Rough figures, taken from calculations and perturbed at random

Task: estimate the approximate DFT-r2SCAN result for B migration by the vacancy mechanism in Ge (Fd-3m) (diamond-cubic, on Ge's site, paired with a vacancy of Ge, charge -2, unpaired electrons: 1) (remark: The search reached its limit of time before it had tried every likely hop, so a lower path is likelier than usual; At the lowest form or the saddle a carrier is only weakly bound, and spreads over much of the supercell).
Answer: E_mig for 3D diffusion 2.03 eV

Q: What does approximate DFT-HSE06 give for the C_O–Ga_Al complex in α-Al2O3?
A: The complex binding energy (positive if bound) for neutral defects is 0.48 eV.

Q: What does approximate DFT-HSE06 give for S on Si's site next to interstitial O in diamond cubic Si (Fd-3m)?
A: The (+/0) thermodynamic transition level above the valence band edge is 1 eV.

Task: estimate the approximate DFT-r2SCAN result for interstitial Zr diffusion in rock-salt MgO (q = +2, unpaired electrons: 2) (remark: In r2SCAN a form with the displaced host atom further from the guest, or the host further rearranged, lies up to 0.6 eV below the lowest compact form; If the spin changes on the way, to 0 unpaired electrons, the barrier in r2SCAN could be as low as 0.55 eV; If the spin changes on the way, to 0 unpaired electrons, the barrier in HSE06 could be as low as 0.45 eV).
Answer: E_mig for 3D diffusion 1.52 eV

Task: estimate the approximate DFT-HSE06 result for the As_Si–Ge_Si complex in low quartz (SiO2).
Answer: complex binding energy (positive if bound) for As_Si^{-} + Ge_Si^{0} ⇌ (As_Si–Ge_Si)^{-} -0.21 eV

Q: What does approximate DFT-HSE06 give for the As_N–F_i complex in wurtzite GaN (remark: As_N–F_i can rearrange into a lower defect; the host may rearrange around As_N–F_i(+3); F_i can rearrange into a lower defect)?
A: The complex binding energy (positive if bound) for As_N^{+} + F_i^{+} + h⁺ ⇌ (As_N–F_i)^{3+} is 2.98 eV.

Q: What does approximate DFT-HSE06 give for the P_Se–V_Se complex in 2H-WSe2 (P6_3/mmc, #194)?
A: The complex binding energy (positive if bound) for P_Se^{0} + V_Se^{0} ⇌ (P_Se–V_Se)^{0} is 0.37 eV.

Q: What does approximate DFT-r2SCAN give for interstitial N diffusion in ordered crystalline InGaZnO4 (q = -1)?
A: The migration energy (Em) parallel to [0 1 0] is 0.83 eV.

Task: estimate the approximate DFT-HSE06 result for F on O's site next to Sr on Hf's site in HfO2 (Pca21).
Answer: complex binding energy (positive if bound) for EF at the CBM 0.46 eV

Q: What does approximate DFT-HSE06 give for the C_B–V_B complex in h-BN (P6_3/mmc, #194)?
A: The (0/-) thermodynamic transition level above the valence band edge is 2.52 eV.

Task: estimate the approximate DFT-HSE06 result for the Al_Hf–V_O complex in monoclinic ordered Hf0.5Zr0.5O2 (Pc, #7) (atomically ordered alloy).
Answer: (0/-) thermodynamic transition level below the conduction band edge 1.08 eV

Task: estimate the approximate DFT-HSE06 result for the P_C–V_C complex in 4H-SiC.
Answer: complex binding energy (positive if bound) for P_C^{+} + V_C^{0} ⇌ (P_C–V_C)^{+} 1.14 eV

Task: estimate the approximate DFT-HSE06 result for the Ge_Si–H_i complex in beta-Si3N4.
Answer: (+/-) thermodynamic transition level above the valence band edge 2.98 eV

Q: What does approximate DFT-HSE06 give for Zr on Ga's site next to a vacancy of Ga in beta-Ga2O3 (C2/m) (remark: Zr_Ga–v_Ga can rearrange into a lower defect; v_Ga can rearrange into a lower defect)?
A: The complex binding energy (positive if bound) for neutral defects is 3.25 eV.

Task: estimate the approximate DFT-HSE06 result for the Cl_Te–H_i complex in sphalerite-type CdTe.
Answer: (2+/0) thermodynamic transition level below the conduction band edge 0.94 eV

Task: estimate the approximate DFT-r2SCAN result for the Ti–vacancy pair moving on the Zn sublattice in zinc-blende ZnS (q = 0).
Answer: E_mig for 3D diffusion 1.45 eV

Task: estimate the approximate DFT-HSE06 result for the Cl_S–O_S complex in tungstenite (WS2) (P6_3/mmc, #194).
Answer: complex binding energy (positive if bound) for EF at midgap -0.15 eV

Q: What does approximate DFT-HSE06 give for the As_Ge–V_Ge complex in argutite (GeO2) (remark: As_Ge–v_Ge can rearrange into a lower defect)?
A: The (2-/3-) thermodynamic transition level above the valence band edge is 1.87 eV.

Q: What does approximate DFT-HSE06 give for the P_Si–P_Si complex in hafnon (HfSiO4) (remark: some electrons of P_Si–P_Si(-4) may be the host's own; P_Si–P_Si(-4) may not be converged; some electrons of P_Si–P_Si(-6) may be the host's own; P_Si–P_Si(-6) may not be converged; the host may rearrange around P_Si–P_Si(-6))?
A: The (4-/6-) thermodynamic transition level above the valence band edge is 7.15 eV.

Task: estimate the approximate DFT-HSE06 result for the Sn_In–H_i complex in cubic In2O3.
Answer: complex binding energy (positive if bound) for EF at the CBM 0.05 eV

Task: estimate the approximate DFT-HSE06 result for Al on Ti's site next to a vacancy of Sr in tetragonal SrTiO3 (I4/mcm) (remark: sensitive to the host's soft mode; the perfect host can distort, which the reference lacks; the host may rearrange around Al_Ti–v_Sr(0); the host may rearrange around v_Sr(0)).
Answer: complex binding energy (positive if bound) for Al_Ti^{0} + V_Sr^{0} ⇌ (Al_Ti–V_Sr)^{0} 0.44 eV

Task: estimate the approximate DFT-HSE06 result for the S_C–S_C complex in cubic diamond (C).
Answer: (0/-) thermodynamic transition level above the valence band edge 4.28 eV

Q: What does approximate DFT-HSE06 give for the Zn_Ga–H_i complex in CuAu-I ordered In0.5Ga0.5As (atomically ordered alloy)?
A: The complex binding energy (positive if bound) for neutral defects is 1.36 eV.

Q: What does approximate DFT-HSE06 give for the Be_In–Mg_In complex in zinc-blende InP?
A: The complex binding energy (positive if bound) for Be_In^{-} + Mg_In^{-} + 2 h⁺ ⇌ (Be_In–Mg_In)^{0} is 0.73 eV.

Q: What does approximate DFT-HSE06 give for the Ti_Al–H_i complex in w-AlN?
A: The complex binding energy (positive if bound) for Ti_Al^{+} + H_i^{+} ⇌ (Ti_Al–H_i)^{2+} is -0.42 eV.

Q: What does approximate DFT-HSE06 give for the C_O–N_O complex in monoclinic ZrO2 (remark: a level of C_O–N_O may be missing)?
A: The complex binding energy (positive if bound) for C_O^{3+} + N_O^{-} ⇌ (C_O–N_O)^{2+} is 2.87 eV.

Q: What does approximate DFT-r2SCAN give for the N–vacancy pair moving on the As sublattice in zinc-blende AlAs (q = -1)?
A: The E_mig for 3D diffusion is 2.56 eV.

Task: estimate the approximate DFT-HSE06 result for the F_O–Zr_Sc complex in cubic Sc2O3.
Answer: complex binding energy (positive if bound) for F_O^{+} + Zr_Sc^{0} ⇌ (F_O–Zr_Sc)^{+} 0.06 eV

Task: estimate the approximate DFT-HSE06 result for the Si_Sb–V_Sb complex in cubic GaSb (remark: Si_Sb–v_Sb can rearrange into a lower defect; v_Sb can rearrange into a lower defect).
Answer: complex binding energy (positive if bound) for Si_Sb^{-} + V_Sb^{+} + 2 h⁺ ⇌ (Si_Sb–V_Sb)^{2+} 0.17 eV

Task: estimate the approximate DFT-HSE06 result for the V_O–H_i complex in anatase TiO2.
Answer: complex binding energy (positive if bound) for V_O^{2+} + H_i^{+} ⇌ (V_O–H_i)^{3+} -0.33 eV

Task: estimate the approximate DFT-HSE06 result for the N_O–O_N complex in orthorhombic Si2N2O (Cmc2_1, #36).
Answer: (+/0) thermodynamic transition level above the valence band edge 1.45 eV

Q: What does approximate DFT-r2SCAN give for interstitial Pd diffusion in hexagonal La2O3 (q = 0)?
A: The E_mig within the (0 0 1) plane is 0.17 eV.